Machine-learned estimates follow: all values approximate what the named method would give, and none is a calculation or measurement. Some random noise has been added.

Entry for W at an interstitial site in the interfacial region of Sr (fcc)/Si(110) (remark: an idealized interface): estimated r2SCAN energy of segregation (dopant at the optimal interface site minus dopant in the semiconductor) = about -1.2 eV.
When a pair of adjacent defects in polar orthorhombic HfO2 comprising the vanadium interstitial and Ta at a site normally held by Hf is treated with estimated HSE06, the neutral-pair binding energy (positive when the pair is more stable than its separate neutral parts) is 1.1 eV.
Estimated r2SCAN puts the bulk-to-interface transfer energy (dopant energy at the best interface site minus that in the semiconductor) for the Zn interstitial in the interfacial region of VGe2/Si(001) (remark: an idealized interface) at about -1.99 eV.
In the estimated r2SCAN description of the NbGe2/Ge(110) heterointerface hosting Ag at an interstitial site (remark: an idealized interface), the segregation energy (energy change on moving the dopant from inside the semiconductor to its most stable interface site) is -2.2 eV.
For a system consisting of one Te atom in place of a host Ge atom in the interfacial region of Ni2Si/Ge(110) (remark: an idealized interface), the estimated r2SCAN interfacial dopant segregation energy is -2.34 eV.
Evaluating the interstitial binding energy (relative to the existing neutral cluster and a distant neutral interstitial, positive if bound) for the defect in silicon made by adding the Sc_i defect to a dopant-vacancy complex of composition As4V with estimated HSE06 gives about 2.5 eV.
Question: For a defect pair in fluorite CeO2 with As on the Ce sublattice next to the P-on-O substitution (remark: all defects neutral), what is the pair binding energy in estimated HSE06? Answer: about 6.2 eV.
